Estimated by a model fitted to DFT

Q: What does surrogate r2SCAN+rVV10 give for F-43m TiPtGe(100) on R-3m KSmS2(10-14)?
A: The work of separation is 1.32 J/m².

Task: estimate the surrogate r2SCAN+rVV10 result for F-43m AlP(100) on R3m MoS2(0001).
Answer: work of separation 0.37 J/m²

Q: What does surrogate r2SCAN+rVV10 give for orthorhombic Cr3C2(001) deposited on rhombohedral MgPdF6(01-12) (remark: this method failed a lab check: work of separation)?
A: The work of separation is 4.42 J/m².

Task: estimate the surrogate r2SCAN+rVV10 result for cubic RuSi(110) deposited on orthorhombic Ba2ZnAs2(010).
Answer: work of separation 1.16 J/m²

Q: What does surrogate r2SCAN+rVV10 give for Pm-3m Cu3Au(100) on P4/mmm NbIr(100)?
A: The work of separation is 3.82 J/m².

Task: estimate the surrogate r2SCAN+rVV10 result for L12 Ni3Si(110) deposited on rhombohedral CaMgC2O6(10-11) (remark: this method failed a lab check: work of separation).
Answer: work of separation 0.96 J/m²

Task: estimate the surrogate r2SCAN+rVV10 result for tetragonal MoSi2(001) deposited on tetragonal Cu2HgSiTe4(001) (remark: this method failed a lab check: work of separation).
Answer: work of separation 1.16 J/m²

Task: estimate the surrogate r2SCAN+rVV10 result for fcc Pd(100) deposited on cubic GeTe(110) (remark: this method failed a lab check: work of separation).
Answer: work of separation 2.72 J/m²

Q: What does surrogate r2SCAN+rVV10 give for WC-type MoP(10-11) deposited on orthorhombic BaAu2P4(011) (remark: this method failed a lab check: work of separation)?
A: The work of separation is 1.76 J/m².

Task: estimate the surrogate r2SCAN+rVV10 result for cubic LaB6(111) deposited on orthorhombic YAlO3(110) (remark: this method failed a lab check: work of separation).
Answer: work of separation 1.13 J/m²

Q: What does surrogate r2SCAN+rVV10 give for Fm-3m La(110) on P213 PtAl(100)?
A: The work of separation is 2.67 J/m².

Task: estimate the surrogate r2SCAN+rVV10 result for P63/mmc Ti2GaN(0001) on P21/c Ca3WO6(001) (remark: this method failed a lab check: work of separation).
Answer: work of separation 2.56 J/m²

Q: What does surrogate r2SCAN+rVV10 give for rhombohedral PtTe(0001) deposited on monoclinic CuAl(10-1)?
A: The work of separation is 1.03 J/m².

Task: estimate the surrogate r2SCAN+rVV10 result for TiSi2-type RuAl2(101) deposited on α-Cr2O3(01-12).
Answer: work of separation 2.33 J/m²

Task: estimate the surrogate r2SCAN+rVV10 result for hexagonal Ho(0001) deposited on cubic Ir(100).
Answer: work of separation 5.37 J/m²

Task: estimate the surrogate r2SCAN+rVV10 result for Pbca HfO2(011) on R-3 ZnSnF6(01-12).
Answer: work of separation 1 J/m²